amorphous As97Y3 oxide by ML-r²SCAN (remark: a learned potential made the glass) => estimated E_gap (incl. tail states) 3.21 eV
Ir (space group Fm-3m), Si at infinite dilution by ML-r²SCAN => ΔH_sol (elemental solute reference) -0.43 eV
Pt5Rh3 (space group Pmm2), neutral Rh monovacancy, Rh-rich regime by ML-r²SCAN => defect formation enthalpy ΔH_f 0.78 eV
As2CrO17V4Zn2 (space group P2_1) by ML-r2SCAN+U => valence-band hole effective mass 17.1 m_0
Pr2UO6 (space group P-31m), temperature: 300 by ML-r²SCAN => r2SCAN-BTE orientationally averaged lattice thermal conductivity at 300 K in the isotopically pure limit 6.3 W/mK
CuLiMn5Te8(100) slab (space group P-42m) by ML-r²SCAN => WF 5.39 eV
La3Al2Sn3 (space group Cmcm), (110) surface by ML-r²SCAN => surface energy per unit area 0.82 J/m2
PaTe10Th4 (space group I4/m) by ML-r²SCAN => electron effective mass m* 2.45 m_0
Al0.56Y0.24Si0.2O0.718N0.588 glass by ML-r2SCAN with HSE06's shift (remark: a learned potential made the glass; this method failed a lab check) => estimated optical gap E_opt from Tauc extrapolation 4.43 eV
Si19Te14Se28S39 glass by ML-r2SCAN+rVV10 (remark: a learned potential made the glass) => mass density (ρ) 3.21 g/cm³
(Al2O3)0.639(MgO)0.23(SiO2)0.131 glass by ML-r²SCAN (remark: a learned potential made the glass) => energy of formation (E_form) -3.07 eV per atom
amorphous Hf43Al36Zr21 oxynitride with 28% N by ML-r2SCAN+rVV10 (remark: a learned potential made the glass) => mass density (ρ) 6.92 g/cm³